Surrogate-model predictions

## monoclinic HfO2 (space group P21/c), N-on-O substitution adjacent to N at a site normally held by O
ML-predicted HSE06 results
remark: shallow levels aren't counted
thermodynamic +6/+4 level above the valence band: 0.49 eV

## α-Al2O3 (space group R-3c), nearest-neighbor pair of a Sn_Al substitution and In at an Al site
ML-predicted HSE06 results
binding energy for In_Al(0) + Sn_Al(+1) → In_Al–Sn_Al(+1): 0.03 eV